Approximate values from a learned model for known or invented materials (not first-principles results):

With ML-r2SCAN meta-GGA, we obtain for C2ZnS2 (C2/m) a r²SCAN energy gap without spin-orbit interaction of 1.34 eV.
Calculations on triclinic In₂CdS₂O₂ (P1̄, triclinic) with ML-r2SCAN meta-GGA yield a r²SCAN energy gap without spin-orbit interaction of 1.39 eV.
Calculations on monoclinic Nb₃HoSrC₂O₁₂ (C2/c, monoclinic) with ML-r2SCAN meta-GGA (remark: 4f levels left out) yield a r²SCAN energy gap without spin-orbit interaction of 2.77 eV.
With ML-r2SCAN meta-GGA, we obtain for rhombohedral SnMgBi₂O₆ (R3, rhombohedral) a r²SCAN energy gap without spin-orbit interaction of 3.53 eV.